Estimates, from a fitted model

Columns: ML-estimated minimum direct gap [electronvolts]; ML-estimated bulk modulus B [GPa]; ML-estimated heat of formation [eV/atom]
Sc2NiSe4 = 1.06 66 -1.43
CsAlI<sub>4</sub> = 4.30 8.5 -1.22
(CH<sub>3</sub>NH<sub>3</sub>)<sub>3</sub>P<sub>2</sub>I<sub>9</sub> = 2.53 10.3 -0.29
cubic Cs<sub>2</sub>AgBiBr<sub>3.3</sub>I<sub>2.7</sub> (No. 225) = 2.27 21.6 -1.13
ZnS<sub>0.65</sub>Se<sub>0.35</sub> = 3.28 74 -1.00
SnS<sub>0.84</sub>Te<sub>0.16</sub> = 0.86 36.1 -0.45
NaRhC<sub>4</sub>O<sub>8</sub> = 4.13 22.8 -1.35
BiSiS<sub>3</sub> = 1.84 35.3 -0.58
Li<sub>3</sub>NbS<sub>4</sub> = 3.22 22.5 -1.30
AgH<sub>0.05</sub>Cl<sub>0.95</sub> = 4.38 40.3 -0.61
NbAg<sub>3</sub>S<sub>4</sub> = 2.91 25.6 -0.52
Cd<sub>3</sub>Te<sub>2</sub>F<sub>2</sub> = 2.43 46.6 -1.29
RbBaAsO4 = 6.19 50.0 -2.40
Ho<sub>3</sub>Te<sub>6</sub>As<sub>7</sub> = 0.81 43.8 -0.78
C2Na2S4 = 3.32 19.1 -0.49
Rb<sub>2</sub>SrO<sub>2</sub> = 3.94 40.0 -1.94
Sr<sub>2</sub>Hf<sub>7</sub>O<sub>16</sub> = 5.93 180 -3.80
Tb<sub>0.64</sub>Ho<sub>0.36</sub>FeO<sub>3</sub> = 2.27 178 -2.85
BaTiN2 = 1.85 104 -1.48
YbNi<sub>2</sub>S<sub>4</sub> = 0.83 92 -1.03
V<sub>4</sub>Te<sub>2</sub>SiSe<sub>10</sub> = 0.74 37.7 -0.62
Tl<sub>2</sub>Cu<sub>3</sub>W<sub>6</sub>O<sub>18</sub> = 1.49 111 -1.80
GdBiO3 = 3.61 86 -2.51
Ca<sub>0.95</sub>Fe<sub>0.05</sub>O = 4.36 118 -3.18
TaAg<sub>4</sub>Se<sub>4</sub> = 2.00 31.9 -0.38
SrNi3Ti4O12 = 2.79 200 -2.71
CuGeS2 = 1.76 73 -0.41